Machine-learning estimates, not calculations

1. R-3m RbSmS2(0001) on Pnnm CaBr2(100): surrogate r²SCAN+rVV10 interfacial work of separation 0.23 J/m2
2. Cr2AlC (10-10)/Li2S (110) interface: surrogate r²SCAN+rVV10 (remark: this method failed a lab check: work of separation) interfacial work of separation 0.53 J/m2
3. tetragonal PbTiO3 (210)/MgGeAs2 (001) interface: surrogate r²SCAN+rVV10 interfacial work of separation 1.22 J/m2
4. YbHg (100)/Rb2PbCl6 (100) interface: surrogate r²SCAN+rVV10 (remark: this method failed a lab check: work of separation) interfacial work of separation 3.04 J/m2
5. Ni2B (211)/BaS (100) interface: surrogate r²SCAN+rVV10 (remark: this method failed a lab check: work of separation) interfacial work of separation 1.06 J/m2
6. Cu2GeTe3 (121)/Pd7Se4 (010) interface: surrogate r²SCAN+rVV10 interfacial work of separation 1.57 J/m2
7. InSb (111)A/Mg2Sn (111) interface: surrogate r²SCAN+rVV10 interfacial work of separation 0.98 J/m2
8. LaSe (100)/Mg (10-11) interface: surrogate r²SCAN+rVV10 interfacial work of separation 0.87 J/m2
9. PrCd (110)/ThNiSn (100) interface: surrogate r²SCAN+rVV10 (remark: this method failed a lab check: work of separation) interfacial work of separation 1.95 J/m2
10. Ni2Ge (101)/Ta (110) interface: surrogate r²SCAN+rVV10 interfacial work of separation 4.5 J/m2
11. Ru (0001)/HfSiS (001) interface: surrogate r²SCAN+rVV10 interfacial work of separation 2.01 J/m2
12. Pm-3m BaMoO3(110) on I-42d CuInS2(110): surrogate r²SCAN+rVV10 (remark: this method failed a lab check: work of separation) interfacial work of separation 1.28 J/m2
13. hexagonal CdSe (10-10)/AlO2H (100) interface: surrogate r²SCAN+rVV10 interfacial work of separation 0.32 J/m2
14. Y4C5 (110)/CuAu (101) interface: surrogate r²SCAN+rVV10 interfacial work of separation 2.12 J/m2
15. Mo2C (010)/MgTe (10-10) interface: surrogate r²SCAN+rVV10 (remark: this method failed a lab check: work of separation) interfacial work of separation 1.7 J/m2
16. Pm-3m SmRh(111) on Fd-3m LiGa(111): surrogate r²SCAN+rVV10 interfacial work of separation 2.13 J/m2
17. Cmcm KCuO2(110) on F-43m GaN(111)A: surrogate r²SCAN+rVV10 interfacial work of separation 1.42 J/m2
18. Au (111)/CaPdF6 (10-11) interface: surrogate r²SCAN+rVV10 (remark: this method failed a lab check: work of separation) interfacial work of separation 0.96 J/m2
19. LaMg2 (111)/FeSn (10-10) interface: surrogate r²SCAN+rVV10 interfacial work of separation 2.25 J/m2
20. Cmcm Nb2B3(010) on P63/mcm Ti5Si3(10-11): surrogate r²SCAN+rVV10 interfacial work of separation 4.55 J/m2
21. Im-3m K(111) on P63/mmc Ti2GaN(0001): surrogate r²SCAN+rVV10 interfacial work of separation 1.13 J/m2
22. TaN (10-10) [P-6m2]/CrN (100) interface: surrogate r²SCAN+rVV10 (remark: this method failed a lab check: work of separation) interfacial work of separation 3.89 J/m2
23. Fm-3m YB12(111) on P63/mmc Mg(10-10): surrogate r²SCAN+rVV10 interfacial work of separation 3.88 J/m2
24. TaN (10-10) [P-6m2]/Sr2Ta2O7 (010) interface: surrogate r²SCAN+rVV10 (remark: this method failed a lab check: work of separation) interfacial work of separation 0.86 J/m2
25. TiTe2 (0001)/NbGe2 (10-10) interface: surrogate r²SCAN+rVV10 interfacial work of separation 1.17 J/m2
26. MnPd (001)/Pt (100) interface: surrogate r²SCAN+rVV10 interfacial work of separation 5.82 J/m2
27. Ag2MoO4 (110)/RbNdS2 (10-14) interface: surrogate r²SCAN+rVV10 interfacial work of separation 1.01 J/m2
28. P4/mmm Sr2Nb5O9(001) on P4/nmm LaOCl(001): surrogate r²SCAN+rVV10 (remark: this method failed a lab check: work of separation) interfacial work of separation 0.92 J/m2
29. cubic CdS (110)/InGaN2 (100) [wurtzite (11-20)] interface: surrogate r²SCAN+rVV10 interfacial work of separation 1.06 J/m2
30. P4/mmm K2PtCl4(100) on F-43m CdS(111)A: surrogate r²SCAN+rVV10 interfacial work of separation 0.3 J/m2
31. polar orthorhombic hafnia-type ZrO2 (210)–Y (0001) interface: surrogate r²SCAN+rVV10 (remark: this method failed a lab check: a work of adhesion's change between two substrates) interfacial work of separation 2.29 J/m2
32. W(110) on Na2O(111) (antifluorite structure): surrogate r²SCAN+rVV10 (remark: this method failed a lab check: a work of adhesion's change between two substrates) interfacial work of separation 0.53 J/m2